A fitted model's guesses (not simulated directly).

CaWO4 (calcium wolframate) (I41/amd)
functional: ML-DFT-r2SCAN
mean linear CTE at 300 K: 9.4 10⁻⁶/K

HfV5Ge6 (Cmcm)
functional: ML-DFT-r2SCAN
mean linear CTE at 300 K: 10.6 10⁻⁶/K